Estimates from a network trained on simulations for known or invented materials (not simulated directly):

ML-r2SCAN and r2SCAN+rVV10 gives AgZnAlSe3 [Cm, no. 8] an optical permittivity ε_opt of 6.31.
ML-r2SCANh predicts that BaCo4O5 [I-4, no. 82] has an optical permittivity ε_opt of 4.67.
ML-HSE06 predicts that Pa2Mn2Cu5Si2O17 [Pm, no. 6] has an optical permittivity ε_opt of 4.23.
ML-HSE06 predicts that KZnAsTe3 [P2_1/m, no. 11] has an optical permittivity ε_opt of 10.1.
ML-HSE06, on the structure from r2SCAN+U predicts that Sn7O13 [P4_1, no. 76] has an optical permittivity ε_opt of 4.36.
ML-HSE06 gives Cs2Te2S [Cmcm, no. 63] an optical permittivity ε_opt of 5.44.
ML-HSE06 predicts that Sr2CaSb2 [Ibam, no. 72] has an optical permittivity ε_opt of 7.73.
ML-r²SCAN gives MnGePb4F12 [P2_1/c, no. 14] a high-frequency dielectric constant ε∞ (r2SCAN) of 3.12.
ML-r2SCAN and PBEsol+U predicts that Hg2SnS4 [Cmmm, no. 65] has an optical permittivity ε_opt of 8.5.
ML-r²SCAN predicts that GdSc3(BO3)4 [R32] has an optical permittivity ε_opt of 3.46.
ML-r²SCAN predicts that Ba2MgWO6 [Pnma, no. 62] has a high-frequency dielectric constant ε∞ (r2SCAN) of 4.18.
ML-r²SCAN gives PbZnIn2O6 [Fm-3m, no. 225] a high-frequency dielectric constant ε∞ (r2SCAN) of 5.49.
ML-r2SCANh predicts that Sr2BiNbO6 [P4mm, no. 99] has an optical permittivity ε_opt of 4.24.
ML-r2SCAN+U and HSE06 gives TiMnSiGeO8 [C2/c, no. 15] an optical permittivity ε_opt of 5.06.
ML-HSE06 gives BaCaGeS4 [P2_1/m, no. 11] an optical permittivity ε_opt of 4.60.
ML-r2SCAN and r2SCAN+rVV10 predicts that V16Se15S [Fmm2, no. 42] has an optical permittivity ε_opt of 11.3.
ML-r2SCAN+U and HSE06 predicts that La4V5Si4S22 [P-1, no. 2] has an optical permittivity ε_opt of 7.17.
ML-HSE06 gives Li5ScS2O2 [Pmmn, no. 59] an optical permittivity ε_opt of 3.71.
ML-r²SCAN gives CrSnNbO6 [P4_2nm, no. 102] a high-frequency dielectric constant ε∞ (r2SCAN) of 5.44.
ML-r2SCAN+U and HSE06 gives ZnIn4NiPd2O12 [Cm] an optical permittivity ε_opt of 5.36.
ML-HSE06 predicts that NdLa3S6 [P2_1/m, no. 11] has an optical permittivity ε_opt of 5.93.
ML-HSE06, on the structure from r2SCAN+U gives CaSb2O6 [P-3] an ion-clamped dielectric constant from the HSE06 hybrid functional of 3.27.
ML-HSE06 gives RbSbF6 [R-3, no. 148] an optical permittivity ε_opt of 1.96.
ML-r²SCAN gives BaTi6O13 [P-1, no. 2] a high-frequency dielectric constant ε∞ (r2SCAN) of 5.55.
ML-r²SCAN gives half-Heusler NaCdAs an optical permittivity ε_opt of 12.1.
ML-r2SCAN and HSE06 predicts that AuRb2O7 [P-1, no. 2] has an optical permittivity ε_opt of 2.79.
ML-r2SCAN and r2SCAN+rVV10 predicts that Ga2S3 [P6_1, no. 169] has an optical permittivity ε_opt of 5.54.
ML-r²SCAN gives BeGe2P2 [C2, no. 5] an optical permittivity ε_opt of 11.7.
ML-PBEsol+U predicts that Sm2Zr4V6O17 [Cm, no. 8] has an optical permittivity ε_opt of 6.15.
ML-HSE06, on the structure from r2SCAN+rVV10 gives Rb4PuSe3O5 [Pmn2_1, no. 31] an ion-clamped dielectric constant from the HSE06 hybrid functional of 3.29.
ML-r²SCAN predicts that LiTaSe2 [P6_3/mmc, no. 194] has a high-frequency dielectric constant ε∞ (r2SCAN) of 11.9.
ML-HSE06 gives Sr2TiSb2WO12 [P3, no. 143] an optical permittivity ε_opt of 3.58.